# A fitted model's guesses for possibly hypothetical materials

compound, space group, system, method, remark, result
Nb3 O24 P6 V1, "P1, triclinic", -, ML-r²SCAN+U, -, m_e* 9.4 m_0
FePt12In3, P4/mmm, -, ML-r²SCAN, -, formation energy -0.40 eV per atom
Ba2 C3(001) surface, "C2/m, monoclinic", -, an ML model of the study of adsorption in HSE06+D4 (starting from r²SCAN's structures), -, ΔE_H* (HSE06+D4) -0.22 eV
K1 Ni2 S3(0001) surface, "R-3m, rhombohedral", from the bulk band edges, ML-HSE, -, VBM depth below vacuum 3.57 eV
B3 Ga1 Hf4 In1 N2 Zr2, "P-6m2, hexagonal", -, ML-GGA-PBEsol, -, bulk elastic modulus 173 GPa
C12H13CsO9, "P-1, triclinic", -, ML-r²SCAN+rVV10, -, formation energy -0.66 eV per atom
Bi1 Np1 O6 Sr1, "P-31c, trigonal", -, ML-HSE, -, predicted E_g 2.48 eV
Cu2 Hg1 Se1 Si1 Te3, "Cm, monoclinic", "Zn on the Cu site, in the growth environment that most promotes this defect", ML-r²SCAN+rVV10 with HSE06 band edges, further charges may be stable, defect formation energy at mid-gap 0.59 eV
CoNi2Se2, Ibam, -, ML-HSE, -, predicted E_g 0.00 eV
V2MoMn3, P4/mmm, -, ML-r²SCAN, -, G 78 GPa
"amorphous TeO2-ZrO2-GeO2 (38 mol% ZrO2 and 15 mol% GeO2, balance TeO2)", -, -, ML-r²SCAN, a learned potential made the glass, static relative permittivity ε_r 16.6
SrSi/InAlAs2(001) interface, -, -, ML-r²SCAN, -, interfacial energy -0.60 J/m²